Calculated results with some random noise added

Q: What does approximate HSE06 give for a single N interstitial adjacent to the Ta-on-Hf substitution in m-HfO2 (remark: Ta_Hf–N_i can rearrange into a lower defect; N_i(-3) can rearrange into a lower defect; the host may rearrange around N_i(-3); N_i can rearrange into a lower defect)?
A: The binding energy (positive if they attract) (Ta_Hf(-1) + N_i(-3) → Ta_Hf–N_i(-4)) is 0.35 eV.